# Predictions of a model fitted to DFT (not calculations)

When Al₅O₁₂Sc₃(110) in Ia3̄d (from the bulk band edges) is calculated with ML-r2SCAN, the ionization energy is 7.5 eV.